ML-r2SCAN+U predicts that V6B14O25NI (R3) (at 300 K) has a κ_L (isotopically pure) of 12 W/m·K.

ML-r2SCAN predicts that neutral V(O) in Zr12Sc3C6N2O8 (P2) (O-rich growth conditions) has a ΔE_f of 5.8 eV.

ML-PBEsol predicts that Y5Pt2 (Cmce) has a rigidity modulus of 19 GPa.

ML-r2SCANh gives BaTi2O5 (barium dititanate) (Cmce) (remark: without LO-TO splitting) a highest Γ-point phonon frequency of 868 cm-1.

ML-r2SCAN predicts that MnGa6Si2B2 (P4/mmm) has a bulk modulus of 88 GPa.

ML-r2SCAN gives amorphous B28Si58H14 at 1.946 g/cm³ (remark: a learned potential made the glass) a zero-frequency dielectric constant of 15.

ML-r2SCAN gives La7Sc (Cmmm) an enthalpy of formation of 0.0 eV atom⁻¹.

ML-r2SCAN+rVV10 with HSE06 band edges predicts that trigonal BaMg2Bi2(0001) with a cubic Co2FeAl(111) overlayer (remark: this method failed a lab check) has a barrier height Φ_Bn of 0.3 eV.

ML-r2SCAN predicts that a ZrOs2/ZnO(10-10) Schottky junction has an interfacial energy of -1.0 J/m2.

ML-r2SCAN+rVV10 with HSE06 band edges gives a film of cubic RbCaF3(100) on hexagonal MoSe2(0001) a VBO (RbCaF3 relative to MoSe2) of -3.1 eV.

ML-r2SCAN predicts that Ba6In2Sn (Immm) has a bulk modulus of 17 GPa.

ML-r2SCAN+rVV10 with HSE06 band edges gives I4/mmm SnF4(001) on P21/m In6S7(100) a VBO (SnF4 relative to In6S7) of -5.5 eV.

ML-r2SCAN gives a Ba15Ga4B6O30(131) slab (C2/m) (from the bulk band edges) an IP of 3.9 eV.

an ML model of the study of adsorption in HSE06 (starting from r2SCAN's structures) predicts that the (11-2) surface of Rh2In5 (C2/m) has a HSE06-calculated hydrogen adsorption energy ΔE_H of -0.3 eV.

ML-r2SCAN+rVV10 predicts that B-terminated HfB2(0001) covered by Ag(001) (remark: this method failed a lab check) has a work of separation W_sep of 2.9 J/m2.

ML-r2SCAN with HSE06's shift gives a-Bi-Al-B-O-N (cation ratio Bi:Al:B = 61:29:10, N/(N+O) = 0.13) (remark: a learned potential made the glass; this method failed a lab check) an estimated Tauc band gap of 3.0 eV.

ML-r2SCAN predicts that Sr15Zn20Pd6Rh4 (C2/m) has a Drude plasma frequency of 2.6 eV.

ML-r2SCAN gives Ga and Ag on each other's sites in Ag3Ga (Pm-3n) (charge: 0) a close anti-site pair energy of 0.4 eV.

ML-r2SCAN+U gives BaCoTeO5 (C2/c) (remark: without LO-TO splitting) a highest Γ-point phonon frequency of 748 cm-1.

ML-r2SCAN gives a Na2BiSbSe4(10-1) slab (P2_1/m) a hydrogen adsorption energy calculated with the r²SCAN functional of 1.0 eV.

ML-r2SCAN+rVV10 gives an orthorhombic molybdenum hexafluoride(201) slab a surface formation energy of 0.1 J/m2.

ML-r2SCAN+rVV10 predicts that a film of cubic LaNi2(111) on hexagonal CaIn2P2(10-10), fit 2 (remark: this method failed a lab check) has a work of separation W_sep of 1.7 J/m2.

ML-r2SCAN predicts that a ScSn2/4H-SiC(000-1) Schottky junction has an interfacial energy of 1.2 J/m2.

ML-HSE06 gives Si(Se) in RuPSe (P2_1/c) (remark: further charges may be stable) an acceptor ionization energy (0/1-) of 0.3 eV.